{"compound": "ScIn7CuPt", "space_group": "I4/mmm", "method": "ML-DFT (r2SCAN)", "Drude plasma frequency [eV]": 4.9}
{"compound": "Ti3Rh5 on O-terminated diamond(001)", "method": "ML-DFT (r2SCAN)", "interfacial energy per unit area (γ_int) [J m-2]": -3.5}
{"compound": "PtPd2Ge", "space_group": "Fm-3m, #225", "system": "(331) facet", "method": "ML-DFT (r2SCAN)", "WF [eV]": 4.8}
{"compound": "Mg8Zr3Al24Cr4", "space_group": "P2/c, #13", "method": "ML-DFT (r2SCAN)", "bulk modulus [GPa]": 82}
{"compound": "MgBeTe2", "space_group": "R3m, #160", "system": "Ca interstitial (Ca_{i}), growth conditions giving the lowest defect formation energy", "method": "ML-r2SCAN+rVV10 with HSE06 band edges", "remark": "further charges may be stable", "formation energy ΔEf with the Fermi level at the center of the bandgap [eV]": 2.7}
{"compound": "Hf5AlBi3", "space_group": "P63/mcm", "system": "Al and Bi on each other's sites, charge: 0", "method": "ML-DFT (r2SCAN)", "formation energy of a close antisite pair [eV]": 0.7}
{"compound": "largely disordered ScTc on top of amorphous Al2O3", "method": "ML-DFT (r2SCAN)", "remark": "a learned potential made the glass", "unrelaxed Wad [J m-2]": 4.4}
{"compound": "ordered Zn0.375Cd0.25Hg0.375Se", "space_group": "P-1, #2", "system": "(-112) facet", "method": "ML-DFT (r2SCAN)", "specific surface energy [J m-2]": 0.3}
{"compound": "La2Ti3O9", "space_group": "C2/m, #12", "system": "(11-1) facet, from the bulk band edges", "method": "ML-DFT (r2SCAN)", "ionization energy [eV]": 6.5}
{"compound": "Ba2SrAs4", "space_group": "Fdd2, #43", "system": "P dopant on an As site (PAs)", "method": "ML-r2SCAN+rVV10 with HSE06 band edges", "remark": "further charges may be stable", "(+/0) donor level above the valence band [eV]": 0.2}
{"compound": "Ac2GaN3", "space_group": "C2/c, #15", "system": "(10-1) facet", "method": "ML-r2SCAN+rVV10", "ionization energy [eV]": 3.0}
{"compound": "amorphous Co72P8Pb20", "method": "ML-DFT (r2SCAN)", "remark": "a learned potential made the glass", "energy of formation [eV/atom]": 0.1}
{"compound": "amorphous In46Sn25Zn21Ge8 oxide", "method": "ML-DFT (r2SCAN)", "remark": "a learned potential made the glass", "εs": 15}
{"compound": "Zr", "space_group": "P63/mmc, #194", "system": "Si at infinite dilution", "method": "ML-DFT (r2SCAN)", "heat of solution with respect to the pure elemental solute [eV]": -1.0}
{"compound": "MnAgZn3", "space_group": "Cmcm, #63", "method": "ML-DFT (r2SCAN)", "predicted band gap [eV]": 0.0}
{"compound": "hexagonal GaS (0001) on a trigonal Pr2O2S (0001) substrate, lattice match 4", "method": "ML-r2SCAN+rVV10", "remark": "this method failed a lab check", "work of separation [J m-2]": 0.3}
{"compound": "α-CaF2 (111) on an orthorhombic SrCaSi (100) substrate", "method": "ML-r2SCAN+rVV10 with HSE06 band edges", "valence band offset (CaF2 relative to SrCaSi) [eV]": -7.2}
{"compound": "Sc2ZrTaO6", "space_group": "C2/m", "system": "(001) surface", "method": "ML-DFT (r2SCAN)", "WF [eV]": 3.3}
{"compound": "ordered Mg1.75Cd0.25InAgS4", "space_group": "I-42m, #121", "system": "(100) facet, from the bulk band edges", "method": "ML-DFT (r2SCAN)", "ionization energy [eV]": 6.3}
{"compound": "Ba2YGaTe5", "space_group": "Cmc21, #36", "system": "F dopant on a Te site (FTe), growth conditions giving the lowest defect formation energy", "method": "ML-r2SCAN+rVV10 with HSE06 band edges", "remark": "further charges may be stable", "formation energy ΔEf with the Fermi level at the center of the bandgap [eV]": 1.0}
{"compound": "Li5AlTe4", "space_group": "Pmmn", "system": "Br on Te's site", "method": "ML-r2SCAN+rVV10 with HSE06 band edges", "remark": "further charges may be stable", "(+/0) donor level above the valence band [eV]": 2.3}
{"compound": "NiIn on top of amorphous Al2O3", "method": "ML-DFT (r2SCAN)", "remark": "a learned potential made the glass", "unrelaxed Wad [J m-2]": 0.4}
{"compound": "ordered MgGe0.5Si0.5N2", "space_group": "Pc, #7", "system": "neutral N vacancy (VN), N-rich limit", "method": "ML-DFT (r2SCAN)", "defect formation enthalpy ΔHf [eV]": 4.4}
{"compound": "64.9MgO·28.4Al2O3·6.8Ta2O5 glass", "method": "an ML model of a learned potential", "density [g/cm^3]": 3.8}
{"compound": "IrO2 (100)–Ag (111) interface", "method": "ML-r2SCAN+rVV10", "remark": "this method failed a lab check", "work of separation [J m-2]": 1.8}
{"compound": "Si2B6Te15S4", "space_group": "P61, #169", "system": "(11-20) facet", "method": "ML-r2SCAN+rVV10", "specific surface energy [J m-2]": 0.3}
{"compound": "Mg2SiO3(OH)2", "space_group": "P31m, #157", "method": "ML-r2SCAN+rVV10", "predicted band gap [eV]": 4.7}
{"compound": "Ta0.57Hf0.33Si0.1O1.142N0.762 glass", "method": "ML-r2SCAN with HSE06's shift", "remark": "a learned potential made the glass; this method failed a lab check", "predicted Tauc-plot optical bandgap [eV]": 3.4}
{"compound": "rhodium containing dissolved potassium at 850 kelvin", "method": "ML-DFT (r2SCAN)", "GB segregation free energy [eV]": -1.7}
{"compound": "ε-TaN-structured TaN (10−11)–Pb (111) interface", "method": "ML-r2SCAN+rVV10", "remark": "this method failed a lab check", "work of separation [J m-2]": 1.5}